Q: What does ML-HSE give for CsRbHfO3 (C2/c)?
A: The electronic permittivity is 3.0.

Q: What does ML-HSE06, on the structure from r2SCAN give for BeMgS2 (I4/mmm)?
A: The electronic permittivity in HSE06 is 4.4.

Q: What does ML-HSEsol give for Rb2S (C2)?
A: The electronic permittivity is 3.1.

Q: What does ML-r2SCANh give for WLaSr3N5 (P21/m)?
A: The electronic permittivity is 5.2.